WPr₂O₆ (space group I4₁/acd) was studied in ML-r²SCAN shifted to the HSE06 gap, where its photon energy at which the direct absorption coefficient reaches 1 μm⁻¹ equals 4.9 eV.
RbAlSe₂O₈ (space group P1̄) was studied in ML-r²SCAN shifted to the HSE06 gap, where its photon energy at which the direct absorption coefficient reaches 1 μm⁻¹ equals 6.3 eV.
Within ML-r²SCAN shifted to the HSE06 gap, ZrAg₂TeSe₂ (space group C2/m) is found to have a photon energy at which the direct absorption coefficient reaches 1 μm⁻¹ of 1.4 eV.
Within ML-r²SCAN+rVV10 shifted to the HSE06 gap, C₆H₁₂Cl₄OS (space group P1̄) is found to have a photon energy at which the direct absorption coefficient reaches 1 μm⁻¹ of 4.8 eV.
VZr₂AsO₈F₂ (space group Pnma) was studied in ML-r²SCAN shifted to the HSE06 gap, where its photon energy at which the direct absorption coefficient reaches 1 μm⁻¹ equals 4.6 eV.
Within ML-r²SCAN shifted to the HSE06 gap, Mg₄SrO₅ (space group R3̄m) is found to have a photon energy at which the direct absorption coefficient reaches 1 μm⁻¹ of 5.4 eV.
Within ML-r²SCAN shifted to the HSE06 gap, TaLiN₂ (space group C2/c) is found to have a photon energy at which the direct absorption coefficient reaches 1 μm⁻¹ of 2.5 eV.
NpLi₂Cl₆ (space group P4₂/mnm) was studied in ML-r²SCAN+U shifted to the HSE06 gap, where its photon energy at which the direct absorption coefficient reaches 1 μm⁻¹ equals 3.8 eV.
Within ML-r²SCAN shifted to the HSE06 gap, Mg₂CuF₆ (space group P4₂/mnm) is found to have a photon energy at which the direct absorption coefficient reaches 1 μm⁻¹ of 5.3 eV.
Within ML-r²SCAN+rVV10 shifted to the HSE06 gap, BeRbSbTe₃ (space group P1) is found to have a photon energy at which the direct absorption coefficient reaches 1 μm⁻¹ of 1.7 eV.
Within ML-r²SCAN shifted to the HSE06 gap, RbBiF4 (space group P4/mmm) is found to have a photon energy at which the direct absorption coefficient reaches 1 μm⁻¹ of 6.1 eV.
ZrNp₃Tl₃S₈ (space group R3̄m) was studied in ML-r²SCAN shifted to the HSE06 gap, where its photon energy at which the direct absorption coefficient reaches 1 μm⁻¹ equals 1.3 eV.
Ba₂O₅Se (space group P2₁/c) was studied in ML-r²SCAN+rVV10 shifted to the HSE06 gap, where its photon energy at which the direct absorption coefficient reaches 1 μm⁻¹ equals 4.2 eV.
RuAgKF₆ (space group P3̄1c) was studied in ML-r²SCAN shifted to the HSE06 gap, where its photon energy at which the direct absorption coefficient reaches 1 μm⁻¹ equals 2.5 eV.
Within ML-r²SCAN+rVV10 shifted to the HSE06 gap, NbH7CuN9 (space group P1) is found to have a photon energy at which the direct absorption coefficient reaches 1 μm⁻¹ of 2.9 eV.
Within ML-r²SCAN+rVV10 shifted to the HSE06 gap, C13H13TaS5 (space group Pc) is found to have a photon energy at which the direct absorption coefficient reaches 1 μm⁻¹ of 2.5 eV.
Within ML-r²SCAN shifted to the HSE06 gap, LiHSO4 (space group P21/c) is found to have a photon energy at which the direct absorption coefficient reaches 1 μm⁻¹ of 9.3 eV.
Within ML-r²SCAN shifted to the HSE06 gap + SOC, PtCsRbF₆ (space group P312) is found to have a photon energy at which the direct absorption coefficient reaches 1 μm⁻¹ of 5.4 eV.
Within ML-r²SCAN+rVV10 shifted to the HSE06 gap, lead thiosilicate (Pb₂SiS₄) (space group P2₁/c) is found to have a photon energy at which the direct absorption coefficient reaches 1 μm⁻¹ of 3.1 eV.
cadmium sulphate (CdSO₄) (space group Cmcm) was studied in ML-r²SCAN shifted to the HSE06 gap, where its photon energy at which the direct absorption coefficient reaches 1 μm⁻¹ equals 6.4 eV.
Within ML-r²SCAN shifted to the HSE06 gap, In₂MgSe₂S₂ (space group P1) is found to have a photon energy at which the direct absorption coefficient reaches 1 μm⁻¹ of 2.6 eV.
Within ML-r²SCAN shifted to the HSE06 gap, ZnTl₅F₈ (space group I4̄) is found to have a photon energy at which the direct absorption coefficient reaches 1 μm⁻¹ of 3.3 eV.
Within ML-r²SCAN shifted to the HSE06 gap, BiGd₃B₄O₁₂ (space group R32) is found to have a photon energy at which the direct absorption coefficient reaches 1 μm⁻¹ of 5.6 eV.
Sr8IrAs5 (space group I-4) was studied in ML-r²SCAN shifted to the HSE06 gap + SOC, where its photon energy at which the direct absorption coefficient reaches 1 μm⁻¹ equals 1.0 eV.
Within ML-r²SCAN shifted to the HSE06 gap + SOC, NbMoCsO₆ (space group P2₁/c) is found to have a photon energy at which the direct absorption coefficient reaches 1 μm⁻¹ of 4.2 eV.
Within ML-r²SCAN+rVV10 shifted to the HSE06 gap, Bi₂SSeCl₂ (space group P3m1) is found to have a photon energy at which the direct absorption coefficient reaches 1 μm⁻¹ of 2.3 eV.
Within ML-r²SCAN shifted to the HSE06 gap, MgZn2TeO6 (space group C2/c) is found to have a photon energy at which the direct absorption coefficient reaches 1 μm⁻¹ of 3.9 eV.
MgZnPtO4 (space group Imma) was studied in ML-r²SCAN shifted to the HSE06 gap, where its photon energy at which the direct absorption coefficient reaches 1 μm⁻¹ equals 3.6 eV.
Within ML-r²SCAN+U+rVV10 shifted to the HSE06 gap, La₂SbO₉ (space group P2₁) is found to have a photon energy at which the direct absorption coefficient reaches 1 μm⁻¹ of 2.1 eV.
GaTl₂Ba₃CsTe₆ (space group P3̄m1) was studied in ML-r²SCAN shifted to the HSE06 gap, where its photon energy at which the direct absorption coefficient reaches 1 μm⁻¹ equals 1.8 eV.
Within ML-r²SCAN+U+rVV10 shifted to the HSE06 gap, In4Ti3Br12 (space group Cm) is found to have a photon energy at which the direct absorption coefficient reaches 1 μm⁻¹ of 1.8 eV.
MnMg₄Se₅ (space group C2) was studied in ML-r²SCAN shifted to the HSE06 gap, where its photon energy at which the direct absorption coefficient reaches 1 μm⁻¹ equals 3.6 eV.